Surrogate-model predictions

Crystal  Theory  Remark  Work of separation [J/m²]
tungsten(100) (Im-3m)/sodium lutetium sulfide (10-14) (R-3m) interface  ML-r2SCAN+rVV10  this method failed a lab check: work of separation  1.57
P-3m1 MgBr2(0001) on P-3m1 Ge2Sb2Te5(0001)  ML-r2SCAN+rVV10  -  0.21
silver(111) (Fm-3m)/FeCo(110) (Pm-3m) interface  ML-r2SCAN+rVV10  -  2.85
Fm-3m TiC(100) on F-43m TmNiSb(110)  ML-r2SCAN+rVV10  this method failed a lab check: work of separation  1.99
Fm-3m Pd(111) on Pm-3n V3Si(100)  ML-r2SCAN+rVV10  -  4.93
P3221 SiO2(01-11) on P-4m2 AlGaAs2(112) [zincblende (110)]  ML-r2SCAN+rVV10  -  1.11
titanium nitride (001) bonded to Sn-terminated titanium tin carbide (0001)  ML-r2SCAN+rVV10  this method has passed no lab check, and failed one on pairs that react  1.52
RbNdS2(10-11) (R-3m)/protactinium oxytribromide (10-1) (C2/m) interface  ML-r2SCAN+rVV10  -  0.4
bismuth(01-15) (R-3m)/SrNb4O6(001) (P4/mmm) interface  ML-r2SCAN+rVV10  -  0.79
thorium monoselenide (100) (Fm-3m)/thorium(111) (Fm-3m) interface  ML-r2SCAN+rVV10  -  1.68
copper germanide (100) (Pmmn)/YGe3(010) (Cmcm) interface  ML-r2SCAN+rVV10  -  2.28
niobium nitride (10-10) (P-6m2)/yttrium disilicide (10-10) (P6/mmm) interface  ML-r2SCAN+rVV10  -  1.61